Estimated by a model fitted to DFT

Within ML-r²SCAN+rVV10, a film of tetragonal CuAu (110) on cubic Ir (110) is found to have a work of separation of 4.06 J/m².

a film of cubic NbIr3 (110) on tetragonal CuGaS2 (101) was studied in ML-r²SCAN+rVV10 (remark: this method failed a lab check: work of separation), where its work of separation equals 2.39 J/m².

a film of cubic Pd (100) on cubic YbHg (110) was studied in ML-r²SCAN+rVV10, where its work of separation equals 3.51 J/m².

Within ML-r²SCAN+rVV10, a film of cubic TmTl (111) on tetragonal Hf3Te2 (001) is found to have a work of separation of 1.04 J/m².

a film of cubic ScPt (111) on cubic PrMg2 (111) was studied in ML-r²SCAN+rVV10, where its work of separation equals 2.62 J/m².

a film of trigonal ZrS2 (0001) on rhombohedral CsICl2 (11-20) was studied in ML-r²SCAN+rVV10, where its work of separation equals 0.21 J/m².

Within ML-r²SCAN+rVV10, a film of cubic Pd (110) on tetragonal HgCdTe2 (112) [zincblende (110)] (remark: this method failed a lab check: work of separation) is found to have a work of separation of 2.35 J/m².

a film of cubic Ac (111) on tetragonal YPO4 (100) was studied in ML-r²SCAN+rVV10 (remark: this method failed a lab check: work of separation), where its work of separation equals 1.01 J/m².